V3Si on AlGaN2(10-10) by ML-r2SCAN with HSE06 band edges (remark: this method failed a lab check) → n-type Schottky barrier 1.61 eV
Ni$_3$Si/F-terminated diamond (110) Schottky contact by ML-r2SCAN with HSE06 band edges (remark: this method failed a lab check) → n-type Schottky barrier 1.05 eV
ScAs/ZnTe (001) Schottky contact by ML-r2SCAN with HSE06 band edges (remark: this method failed a lab check) → n-type Schottky barrier 1.12 eV
CuTe on β-Ga2O3(-201) by ML-r2SCAN with HSE06 band edges (remark: this method failed a lab check) → n-type Schottky barrier 0.99 eV
Ta5Si3 on ZnO(000-1) by ML-r2SCAN with HSE06 band edges (remark: this method failed a lab check) → n-type Schottky barrier 0.02 eV
Mg$_3$La/AlGaN$_2$ (10$\bar{1}$0) Schottky contact by ML-r2SCAN with HSE06 band edges (remark: this method failed a lab check) → n-type Schottky barrier 1.72 eV
BaSi$_6$/Si (111) Schottky contact, with Sb segregated at the interface by ML-r2SCAN with HSE06 band edges (remark: this method failed a lab check) → n-type Schottky barrier 0.47 eV
Nb$_3$Se$_4$/Si (110) Schottky contact, with W segregated at the interface by ML-r2SCAN with HSE06 band edges (remark: this method failed a lab check) → n-type Schottky barrier 0.37 eV
VRh/GaAs (100) Schottky contact by ML-r2SCAN with HSE06 band edges (remark: this method failed a lab check) → n-type Schottky barrier 0.62 eV
YB$_2$/ZnO (000$\bar{1}$) Schottky contact by ML-r2SCAN with HSE06 band edges (remark: this method failed a lab check) → n-type Schottky barrier -0.10 eV
Sc$_5$Sn$_3$/c-BN (110) Schottky contact by ML-r2SCAN with HSE06 band edges (remark: this method failed a lab check) → n-type Schottky barrier 2.93 eV
NbPd$_3$/ZnO (10$\bar{1}$0) Schottky contact by ML-r2SCAN with HSE06 band edges (remark: this method failed a lab check) → n-type Schottky barrier -0.11 eV